Compound, Symmetry, Functional, Hole mass [m_e]
C₈H₈BrTaO₄S, Pm, ML-r2SCAN+rVV10, 4.3
BeZnTe₂, Cm, ML-r2SCAN+rVV10, 0.43
TcNa₂Cl₆, R3̄, ML-r2SCAN+U+rVV10, 4.0
Bi₃Sc₃As₂Se₆, P1̄, ML-r2SCAN, 0.35